Machine-learning estimates, not calculations

crystal; symmetry; system; method; remark; result
monoclinic HfO2; P21/c; nearest-neighbour configuration of the Sc_Hf substitutional defect and an interstitial Na atom; ML-estimated HSE06; shallow levels aren't counted; location of ε(0/-1) above the valence band edge 5.69 eV
θ-Al2O3; -; missing aluminum atom beside lithium replacing an aluminum atom; estimated HSE06; -; binding energy associated with Li_Al(-2) + v_Al(-3) → Li_Al–v_Al(-5) -2.11 eV
wurtzite AlN; -; complex of a Zn_Al substitution and an iron atom at an interstitial site; estimated HSE06; shallow levels aren't counted; transition level above valence band (+1/0) 1.92 eV
zinc-blende SiGe; -; substitutional Br on the Si site as a nearest neighbour of B substituting for Ge, an ordered alloy; ML-estimated HSE06; shallow levels aren't counted; location of ε(+2/0) above the valence band edge 0.48 eV
silicon; -; Re occupying one Si site directly beside one Ga atom in place of a host Si atom; estimated HSE06; shallow levels aren't counted; transition level for +1/0 relative to the VBM 0.94 eV
bixbyite In2O3; -; Na_In substitution paired with a W atom occupying an In site; estimated HSE06; -; energy lowering upon pairing, Na_In(-2) + W_In(+3) → Na_In–W_In(+1) 2.49 eV
baddeleyite (ZrO2); -; nearest-neighbor pair of Zr replacing an O atom and F at an O site; ML-HSE06; shallow levels aren't counted; CBM-referenced depth of ε(+3/+2) 1.84 eV
beta-Ga2O3; C2/m; nearest-neighbour configuration of the Li interstitial and interstitial Fe; ML-estimated HSE06; shallow levels aren't counted; transition level above valence band (+3/+2) 1.77 eV